Surrogate-model predictions

At the surrogate HSE06 level, an iron atom occupying a zinc lattice site paired with a cadmium atom occupying a zinc lattice site in zinc-blende ZnTe (remark: shallow levels aren't counted) shows a charge-state transition level (+/0) referenced to the VBM of 0.1 eV.
At the ML-HSE06 level, an interstitial nickel atom paired with an interstitial hydrogen atom in monoclinic ZrO₂ (#14) (remark: shallow levels aren't counted) shows a charge-state transition level (3+/2+) referenced to the VBM of 2.08 eV.
At the estimated HSE06 level, an interstitial nickel atom paired with a fluorine atom occupying a sulfur lattice site in 2H-MoS₂ (#194) (remark: shallow levels aren't counted) shows a charge-state transition level (+/0) referenced to the VBM of 0.62 eV.
According to surrogate HSE06, Ag on Si's site next to Se on Si's site in diamond cubic Si (Fd-3m) (remark: shallow levels aren't counted) has a charge-state transition level (0/-) referenced to the VBM of 0.96 eV.